Machine-learning estimates, not calculations

CsS(010) [Immm] with a LaRh2(111) [Fd-3m] overlayer was studied in surrogate r²SCAN+rVV10 (remark: this method failed a lab check: work of separation), where its work of separation equals 1 J/m2.